All values below are estimates from a machine-learned model of what the named method would give, not calculations or measurements. Some random noise has been added.

Based on estimated r2SCAN, the segregation energy (best interface site versus semiconductor bulk, negative values favour pile-up) for the Ta interstitial located at the SiGe(001)/amorphous Ca0.8Ge0.2O1.2 boundary (remark: an idealized interface; a learned potential made the glass) is estimated at -2.35 eV.
If you need the segregation energy (best interface site versus semiconductor bulk, negative values favour pile-up) for Yb (fcc) on Si(111) with an interstitial Li atom at the interface (remark: an idealized interface), estimated r2SCAN gives -0.5 eV.
When an extra F atom between lattice sites at the Pd/Si(111) interface (remark: an idealized interface) is treated with estimated r2SCAN, the segregation energy (final minus initial energy as the dopant leaves the semiconductor interior for the best interface site) is -0.87 eV.
With the estimated r2SCAN functional, the segregation energy (final minus initial energy as the dopant leaves the semiconductor interior for the best interface site) for the Co interstitial at the Ge(001) face beneath a layer of Pd5In3 (remark: an idealized interface) works out to -1.68 eV.
The value we adopt for the estimated r2SCAN best-site segregation energy of C at a site normally held by Si at the buried interface of ErSi-covered SiGe(001) (remark: an idealized interface) is -1.1 eV.
The estimated r2SCAN data give the dopant segregation energy for Sb on a host lattice site placed at the Ni2B (relaxed from COD 1511265)-on-Si(001) interface (remark: an idealized interface) as -0.7 eV.
The interfacial segregation energy (energy at the preferred interface site, taking the semiconductor interior as zero) that estimated r2SCAN assigns to one P atom in place of a host Si atom at the interface that Si(001) forms with amorphous Sn0.6Zn0.4O1.6 (remark: an idealized interface; a learned potential made the glass) is -1.1 eV.
When the As_Si substitutional defect at the boundary between SiGe(001) and a film of amorphous HfO1.22N0.52 (remark: an idealized interface; a learned potential made the glass) is treated with estimated r2SCAN, the bulk-to-interface segregation energy is -0.51 eV.
Method: estimated r2SCAN; property: best-site segregation energy (interface minus semiconductor interior); structure: Be on a host lattice site at the boundary between Si(001) and a film of amorphous Tb2O3 (remark: an idealized interface; a learned potential made the glass); value: about -1.8 eV.
Note on the Zn-on-Si substitution at the interface between ZrGe and Si(111) (remark: an idealized interface): interfacial dopant segregation energy with estimated r2SCAN is -2.8 eV.
As for a single Cr interstitial in the interfacial region of amorphous Tm0.7Al0.3O0.91N0.39/SiGe3(001) (remark: an idealized interface; a learned potential made the glass), the interfacial segregation energy (energy at the preferred interface site, taking the semiconductor interior as zero) with estimated r2SCAN comes out at -4.3 eV.
Result for TaGe2 on Si(001) with one Co atom in an interstitial position at the interface (remark: an idealized interface), estimated r2SCAN level, interfacial segregation energy: about -2.34 eV.
This section concerns interstitial Al at the TiCu2Al/Si(110) interface (remark: an idealized interface), whose segregation energy (best interface site versus semiconductor bulk, negative values favour pile-up) in estimated r2SCAN is about -2.6 eV.
